{"compound": "AsO₄V", "space_group": "Pm, #6", "method": "ML-HSE06", "magnetization [T]": 0.00}
{"compound": "tetragonal Bi₂O₂Se(101)/cubic C(111) interface", "method": "ML-r2SCAN+rVV10 with HSE06 band edges", "conduction band offset E_c(Bi₂O₂Se) − E_c(C) [eV]": -3.7}